Estimates for ideal, clean interfaces

When ScNi2 (100) [Fd-3m]/CoSi (100) [P2_13] is calculated with estimated r2SCAN+rVV10, the work of separation is 3.55 J/m².